Approximate values from a learned model for possibly hypothetical materials.

Crystal; Space group; System; Method; Remark; Result
orthorhombic C9H5Cl2NO; Pmm2, orthorhombic; T/K = 300; ML-r2SCAN; -; isotopically pure lattice thermal conductivity 1.8 W/(m K)
orthorhombic SrCaCdBiAs; Cmc21, orthorhombic; -; ML-r2SCAN+rVV10; -; bulk modulus 42 GPa
cubic PrRhTe (110); F-43m, cubic; -; ML-r2SCAN+rVV10; 4f levels left out; ionization potential 3.3 eV
trigonal Cs2Y9FeTe3Cl25; P3, trigonal; -; ML-r2SCAN+U+rVV10; -; hole mass 25 m_e
ML GaTe supported on Co(0001); -; -; ML-r2SCAN+rVV10 with HSE06 band edges; this method failed a lab check; electron barrier 0.6 eV
MnVAlC; P-3m1; -; ML-PBEsol; -; shear modulus 127 GPa
monoclinic Li3Mn8O16; Pm, monoclinic; -; ML-r2SCAN+U and HSE06; -; static permittivity 13
Sn3N4; P32; -; ML-r2SCAN; -; electronic permittivity by r2SCAN 6.9
Li3AlO3; C2221; -; ML-r2SCAN; -; hole mass 6 m_e
largely disordered NiTa electrode on a-Al2O3, with 7 O/nm² at the interface; -; -; ML-r2SCAN; a learned potential made the glass; unrelaxed work of separation 2.3 J/m²
orthorhombic MgSb2S4; Pnma, orthorhombic; -; ML-r2SCAN; -; electronic permittivity by r2SCAN 8.0
hexagonal C; P63/mmc, hexagonal; dilute Cr dopant; ML-r2SCAN+rVV10; -; heat of solution from its element 5.0 eV
largely disordered PtSc on amorphous Al2O3 with 4.5 O/nm² between them; -; -; ML-r2SCAN; "a learned potential made the glass; this method failed a lab check"; effective work function 3.8 eV
monolayer arsenene on Pt(110); -; -; ML-r2SCAN+rVV10 with HSE06 band edges; this method failed a lab check; electron barrier 0.9 eV
hexagonal Hf5Ge3 (11-22); P63/mcm, hexagonal; -; ML-PBEsol; -; work function 3.9 eV
rhombohedral K4TlSbO5; R3, rhombohedral; T/K = 300; ML-r2SCAN; -; isotopically pure lattice thermal conductivity 0.8 W/(m K)